Estimates from a network trained on simulations for known or invented materials.

ML-r2SCAN+rVV10 run on olivine-type Mg₂GeSe₄ (102) surface, from the bulk band edges finished: valence band maximum below the vacuum level = 6.30 eV
ML-HSE06 hybrid DFT run on Cu3 Ge2 Li1 O6 (20-1) surface in C2/m, from the bulk band edges finished: valence band maximum below the vacuum level = 5.63 eV
ML-r2SCAN+rVV10 run on Tb2ScAlS6 in P21/m, (100) surface, from the bulk band edges (remark: 4f levels left out) finished: valence band maximum below the vacuum level = 5.82 eV
ML-r2SCAN meta-GGA run on K1 Na2 Ni1 O2 (101) surface in I4/mmm, from the bulk band edges finished: valence band maximum below the vacuum level = 1.89 eV
ML-r2SCAN meta-GGA run on Ga2 Mg1 N4 Si1 (102) surface in I-42m, from the bulk band edges finished: valence band maximum below the vacuum level = 6.05 eV
ML-HSE06 hybrid DFT run on Ca2 O4 Sn1 (121) surface in Pnma, from the bulk band edges finished: valence band maximum below the vacuum level = 7.07 eV
ML-HSE06 hybrid DFT run on CaF2 in Pnma, (100) surface, from the bulk band edges finished: valence band maximum below the vacuum level = 9.88 eV
ML-HSE06 hybrid DFT run on Cl1 F1 O4 Th1 Y2 (0001) surface in P-3m1, from the bulk band edges finished: valence band maximum below the vacuum level = 8.13 eV
ML-r2SCAN meta-GGA run on Y2SeS2 in Immm, (010) surface, from the bulk band edges finished: valence band maximum below the vacuum level = 5.79 eV
ML-r2SCAN meta-GGA run on In1 O4 P1 (001) surface in P2, from the bulk band edges finished: valence band maximum below the vacuum level = 8.46 eV
ML-HSE06 hybrid DFT run on HoCrB4 in Pbam, (010) surface, from the bulk band edges (remark: 4f levels left out) finished: valence band maximum below the vacuum level = 4.73 eV
ML-HSE06 hybrid DFT run on MgHgSe2 in R3m, (11-20) surface, from the bulk band edges finished: valence band maximum below the vacuum level = 6.05 eV
ML-HSE06 hybrid DFT run on As7 In4 Rb9 (001) surface in P-1, from the bulk band edges finished: valence band maximum below the vacuum level = 2.56 eV
ML-r2SCAN+U run on CaCo2Mn2O8 in Imm2, (001) surface, from the bulk band edges finished: valence band maximum below the vacuum level = 4.24 eV
ML-r2SCAN meta-GGA run on O10 Pt5 V2 (10-2) surface in P2₁/c, from the bulk band edges finished: valence band maximum below the vacuum level = 5.68 eV
ML-r2SCAN meta-GGA run on Br2 I4 Sn3 (010) surface in Fdd2, from the bulk band edges finished: valence band maximum below the vacuum level = 5.91 eV